Crystal	Symmetry	System	Functional	Remark	Result
triclinic InSiS3	P1	-	ML-r2SCAN and r2SCAN+rVV10	-	static dielectric constant 12.9
non-crystalline Si–Al–O–N (21.8 at.% Si, 15.1 at.% Al, 56.8 at.% O and 6.3 at.% N)	-	-	ML-r2SCAN with HSE06's shift	a learned potential made the glass; this method failed a lab check	predicted Tauc gap 6.04 eV
P2_1/c As2Se3(010) with a Fm-3m SrO(100) overlayer	-	-	ML-r2SCAN+rVV10 with HSE06 band edges	-	valence offset (film less substrate) -0.17 eV
triclinic Rh6Ba2Na3O12F	P1	-	ML-DFT (r2SCAN)	-	bulk modulus 111 GPa
bilayer NbCdTe3	-	-	ML-r2SCAN+rVV10	this method failed a lab check	work of separation 0.355 J/m²
monoclinic Rh2AlS4(10-11)	C2/m	-	ML-r2SCAN+rVV10	-	surface energy 0.88 J/m2
trigonal Fr2SeF6	P-3m1	-	ML-hybrid DFT (HSE06)	-	electronic permittivity 2.47
orthorhombic YMg5Sc2	Amm2	-	ML-DFT (r2SCAN)	-	plasma frequency 2.95 eV
Fm-3m LuN(100) with a P4/nmm LaOF(100) overlayer	-	-	ML-r2SCAN+rVV10 with HSE06 band edges	-	valence offset (film less substrate) -3.09 eV
monoclinic HfGdF7	P2_1	Nb_Hf defect	ML-hybrid DFT (HSE06)	further charges may be stable	transition level above valence band (0/-1) 7.17 eV
triclinic TaYMgSrO6	P-1	-	ML-DFT (r2SCAN)	-	formation energy -3.41 eV/atom
tetragonal TlRb4Br5	I4/m	-	ML-r2SCAN+rVV10	-	hole mass 1.30 m_e